cubic Rh2HfGa (space group Fm-3m), Rh vacancy (V_Rh) diffusion, path: the easiest by ML-r2SCAN on a learned potential's paths -> migration barrier 1.5 eV
tetragonal silver thioarsenate (space group I-42m), Ag vacancy (V_Ag) diffusion, ion charge: 1, path: the easiest by ML-r2SCAN on a learned potential's paths -> migration barrier 0.3 eV
SrSnO3 (space group Pm-3m), Sr migration by the vacancy mechanism, charge: 2, path: the easiest by ML-HSE06 on a learned potential's paths -> migration barrier 3.5 eV
ordered inverse spinel zinc orthostannate (space group P4_322), O vacancy (V_O) diffusion, ion charge: -2, path: the easiest by ML-r2SCAN on a learned potential's paths -> migration barrier 1.1 eV
Sr4HfO6 (space group R-3c), O migration by the vacancy mechanism, charge: -2, path: the easiest by ML-r2SCAN on a learned potential's paths -> migration barrier 0.7 eV
orthorhombic Er2CuAl (space group Pmn2_1), interstitial Er (Er_i) diffusion, path: the easiest by ML-r2SCAN on a learned potential's paths -> migration barrier 0.4 eV
monoclinic Cs2Ru(IO)Cl5·2H2O (space group P2_1/c), Cs vacancy (V_Cs) diffusion, ion charge: 1, path: the easiest by ML-HSE06 on a learned potential's paths -> migration barrier 0.4 eV
orthorhombic TaSi (space group Cmcm), Si vacancy (V_Si) diffusion, path: the easiest by ML-r2SCAN on a learned potential's paths -> migration barrier 0.6 eV
tetragonal MgGa2SnP4 (space group I-42m), Mg vacancy (V_Mg) diffusion, ion charge: 2, path: the easiest by ML-r2SCAN on a learned potential's paths -> migration barrier 1.7 eV
tetragonal Ba4SnS5 (space group I4), Ba vacancy (V_Ba) diffusion, ion charge: 2, path: the easiest by ML-HSE06 on a learned potential's paths -> migration barrier 1.2 eV
monoclinic Ni3Sn4 (space group C2/m), Ni vacancy (V_Ni) diffusion, path: the easiest by ML-r2SCAN on a learned potential's paths -> migration barrier 1.2 eV
rhombohedral BaCa2Fe2W (space group R-3m), Ca vacancy (V_Ca) diffusion, path: the easiest by ML-r2SCAN on a learned potential's paths -> migration barrier 0.6 eV
tetragonal Na2ZnSnS4 (space group I-4), Zn vacancy (V_Zn) diffusion, ion charge: 1, path: the easiest by ML-HSE06 on a learned potential's paths -> migration barrier 0.9 eV
rhombohedral magnesium titanate (space group R3c), Mg vacancy (V_Mg) diffusion, ion charge: 2, path: the easiest by ML-r2SCAN on a learned potential's paths -> migration barrier 2.2 eV
tetragonal PrCd2Sn (space group P4/mmm), interstitial Sn (Sn_i) diffusion, path: the easiest by ML-r2SCAN on a learned potential's paths -> migration barrier 0.3 eV
orthorhombic GaAlO3 (space group Pnma), O vacancy (V_O) diffusion, ion charge: -2, path: the easiest by ML-r2SCAN on a learned potential's paths -> migration barrier 1.4 eV
tetragonal SnCuAs2 (space group I-42d), Sn vacancy (V_Sn) diffusion, ion charge: 2, path: the easiest by ML-r2SCAN on a learned potential's paths -> migration barrier 1.0 eV
hexagonal Bi5V3O (space group P6_3/mcm), interstitial O (O_i) diffusion, path: the easiest by ML-r2SCAN on a learned potential's paths -> migration barrier 0.7 eV
orthorhombic K2CuN (space group Cmcm), Cu vacancy (V_Cu) diffusion, ion charge: 1, path: the easiest by ML-HSE06 on a learned potential's paths -> migration barrier 1.1 eV
hexagonal Y3FeAlS7 (space group P6_3), Fe vacancy (V_Fe) diffusion, ion charge: 2, path: the easiest by ML-r2SCAN on a learned potential's paths -> migration barrier 0.7 eV
tetragonal Ca4Cu5Al (space group P4/mmm), interstitial Cu (Cu_i) diffusion, path: the easiest by ML-r2SCAN on a learned potential's paths -> migration barrier 0.2 eV
Mn3Cu13PdAu3 (space group Fm-3m), Mn migration by the vacancy mechanism, path: the easiest by ML-r2SCAN on a learned potential's paths -> migration barrier 1.1 eV
Sc3O (space group R-3c), O migration by the vacancy mechanism, path: the easiest by ML-r2SCAN on a learned potential's paths -> migration barrier 2.3 eV
tetragonal Mg2CuZnO4 (space group P4/mmm), interstitial O (O_i) diffusion, ion charge: -2, path: the easiest by ML-HSE06 on a learned potential's paths -> migration barrier 0.9 eV
orthorhombic Zn3Ge (space group Cmm2), interstitial Zn (Zn_i) diffusion, path: the easiest by ML-r2SCAN on a learned potential's paths -> migration barrier 0.1 eV
monoclinic Ba5ZnO6 (space group C2/m), Ba vacancy (V_Ba) diffusion, ion charge: 2, path: the easiest by ML-HSE06 on a learned potential's paths -> migration barrier 1.0 eV
monoclinic BaSrSn2Te2O12 (space group Cc), O vacancy (V_O) diffusion, ion charge: -2, path: the easiest by ML-HSE06 on a learned potential's paths -> migration barrier 1.0 eV
cubic Li3Co (space group Fm-3m), Li vacancy (V_Li) diffusion, path: the easiest by ML-r2SCAN on a learned potential's paths -> migration barrier 0.1 eV
Sc6MgSn (space group P4/mmm), Sc migration by the vacancy mechanism, path: the easiest by ML-r2SCAN on a learned potential's paths -> migration barrier 0.6 eV
triclinic ordered Hf0.25Zr0.75O2 (space group P1), O vacancy (V_O) diffusion, ion charge: -2, path: the easiest by ML-HSE06 on a learned potential's paths -> migration barrier 0.6 eV
hexagonal EuMn7Si4B6 (space group P6_3/mmc), B vacancy (V_B) diffusion, path: the easiest by ML-r2SCAN on a learned potential's paths -> migration barrier 1.9 eV